{"compound": "Cu2Sb on Si(001), with segregated As", "method": "ML-r2SCAN with HSE06 band edges", "remark": "this method failed a lab check", "barrier height Φ_Bn [eV]": 0.30}
{"compound": "BaSi6/Si(111), with interfacial Se", "method": "ML-r2SCAN with HSE06 band edges", "remark": "this method failed a lab check", "barrier height Φ_Bn [eV]": 0.58}
{"compound": "Hf5Ga3 on Cd2SeTe(001)", "method": "ML-r2SCAN with HSE06 band edges", "remark": "this method failed a lab check", "barrier height Φ_Bn [eV]": -0.07}
{"compound": "LaIr2 on AlN(10-10)", "method": "ML-r2SCAN with HSE06 band edges", "remark": "this method failed a lab check", "barrier height Φ_Bn [eV]": 3.21}